# Properties predicted by machine learning (not calculations)

BaSnO2 (R-3m) by ML-r²SCAN => elastic constant (C13) 34 GPa